Estimates, from a fitted model

ML-estimated band gap [electron volts]:
Cu0.4Mn0.6Cr2Se4 0.86
Cd0.28Zn0.72Te 1.99
ZnS0.97O0.03 3.48
Co0.5Cu0.5O2 0.90
CsRb2F3 9.88
Ca3MoO6 2.94
InAs0.84Sb0.16 0.24
Ga0.001Ge0.999Te 0.62